Approximate values from a learned model for possibly hypothetical materials (not simulated directly).

1. RhPt3B2 in C2/m: ML-r2SCAN (remark: probably metallic, and in good metals electrons carry most of the heat) minimal lattice thermal conductivity (k_min) 0.8 W m-1 K-1
2. MnV4Pd3Pt12W8 in P4/mmm: ML-r2SCAN interband imaginary permittivity ε″ at 5 eV 11
3. NbTiFe2Co4 in I4/mmm: ML-r2SCAN total magnetic moment per atom 1.45 μ_B/atom
4. Ca2Ta2O7 in C2/m, W_{Ta} center, in the growth that favours it most: ML-r2SCAN with HSE06 band edges (remark: further charges may be stable) defect formation energy of the -1 charge state for E_F at the valence band edge 6.3 eV
5. AlZn2Cr9Re3Ir3 in P-3m1: ML-r2SCAN N(E_F) 0.47 per eV per atom
6. KLi21H18 in C2: ML-r2SCAN predicted smallest valence-to-conduction band separation at the same k-point 1.9 eV
7. In4NiZn in I4/mcm: ML-r2SCAN interband imaginary permittivity ε″ at 1.5 eV 39
8. LiH2VO4 in Pna21: ML-r2SCAN maximum effective transverse piezoelectric coefficient e_31,f 0.25 C m⁻²
9. CsNaThBr6 in P-31c: ML-r2SCAN+SOC r2SCAN E_g w/ SOC 4.6 eV
10. MgGe5Zn4 in P4/mmm: ML-r2SCAN ε′(633 nm) -17
11. triclinic Mg2B2O5, Mg_{i} center, in the growth that favours it most: ML-r2SCAN with HSE06 band edges (remark: further charges may be stable) defect formation energy of the +2 charge state for E_F at the valence band edge -4.5 eV
12. Mg9Mn2In4Sn3 in P-3m1: ML-r2SCAN longitudinal wave speed c_L 3.9 km s⁻¹